| formula | space group | theory | ⟨ω_ph⟩ [1/cm] |
|---|---|---|---|
| Au(N3)2 | P21/c | ML-r2SCAN+rVV10 | 572 |
| AlNaCu₂Se₄ | No. 82 | ML-r2SCAN meta-GGA | 160 |
| In₂Li₃Cl₉ | No. 167 | ML-r2SCAN+rVV10 | 178 |
| Hg4SrTe5 | P1 | ML-r2SCAN+rVV10 | 79 |
| Cd₃ZnLi₈Se₈ | No. 8 | ML-r2SCAN meta-GGA | 198 |
| Ce4Mn4O11 | Pm | ML-r2SCAN+rVV10 | 284 |
| Si₃CrO₄ | No. 19 | ML-r2SCAN+U | 439 |
| Cd₂Tl₄Cs₃Cl₁₃ | No. 2 | ML-r2SCAN+rVV10 | 104 |
| O₆Si₂B | No. 189 | ML-r2SCAN meta-GGA | 586 |
| Li2U3V2O15 | I41/amd | ML-r2SCAN meta-GGA | 365 |
| YAgO₂ | No. 15 | ML-r2SCAN meta-GGA | 269 |
| MnAl4ZnSe6S2 | P-1 | ML-r2SCAN meta-GGA | 210 |
| Nb₃Zr₂YI₆O₁₀ | No. 8 | ML-r2SCAN meta-GGA | 275 |
| Lu3Ta4Ge2O16 | Cc | ML-r2SCAN meta-GGA | 340 |
| CoF₂ | No. 225 | ML-r2SCAN meta-GGA | 268 |
| Al₄ZnMg₃ | No. 221 | ML-r2SCAN meta-GGA | 195 |